Learned estimates of DFT results for possibly hypothetical materials (not calculations)

- Th4La3N7 in R3: ML-r2SCAN λ_dip (reflectance) 566 nm
- Hf2LiNa3N4 in Amm2: ML-r2SCAN infrared intensity sum 8852 km/mol
- (0 1 0)-oriented In2Ca4AsPO12 surface in Cmcm, from the bulk band edges: ML-r2SCAN EA 3.9 eV
- AcCeLi2Se4 in P2/m: ML-r²SCAN+rVV10 shifted to the HSE06 gap predicted offset of the absorption onset above the band gap 0.55 eV
- non-crystalline Te-Sb-Ge-Se (19 at.% Sb, 19 at.% Ge and 6 at.% Se, balance Te): ML-r²SCAN+rVV10 (remark: a learned potential made the glass) mean nearest-neighbour bond distance 2.77 Å
- Bi2VRh2 in Pbam: ML-r²SCAN+rVV10 energy of the lowest non-ferromagnetic order relative to the ferromagnetic state -17 meV per magnetic atom
- Zn8Nb3Hf in P3m1: ML-r2SCAN imaginary dielectric function ε2 (interband only) at 2 eV 20
- GePa2O6 in Cc: ML-r²SCAN+rVV10 net magnetization 0.00 μB/atom
- Ni3Mg5Ac6Ca2O22 in C2/m: ML-r²SCAN+U Young modulus 226 GPa
- RhSiTe in P21/c: ML-r²SCAN shifted to the HSE06 gap ideal solar cell efficiency η (thickness L = 0.5 μm, direct absorption) 21 %
- S14H12F12Ta2N2 in P-1: ML-r²SCAN+rVV10 binding energy per atom relative to free atoms (SOC included) 3.8 eV per atom
- Ru5Nb2HoSi2 in Cmmm: ML-r2SCAN reflectance at 450 nm 55 %